Machine-learning estimates, not calculations

| crystal | space group | system | method | remark | result |
|---|---|---|---|---|---|
| diamond cubic Si | Fd-3m | K_i-N_i complex | surrogate HSE06 | shallow levels aren't counted | thermodynamic +2/+1 level above the valence band 0.11 eV |
| C | Fd-3m | complex of Sb substituting for C and the Si_C substitutional defect at nearest-neighbour separation | surrogate HSE06 | shallow levels aren't counted | distance of the +1/-1 level below the conduction band 0.27 eV |
| cubic BN | - | nearest-neighbour pair of the Li_B substitutional defect and the P_N substitutional defect | estimated HSE06 | - | binding energy (positive if they attract) (Li_B(+1) + P_N(+1) → Li_B–P_N(+2)) 4.46 eV |
| fluorite CaF2 | - | one Ca atom in an interstitial position adjacent to the Mn interstitial | ML-estimated HSE06 | - | energy released by the reaction Ca_i(+2) + Mn_i(+1) → Ca_i–Mn_i(+3) -0.6 eV |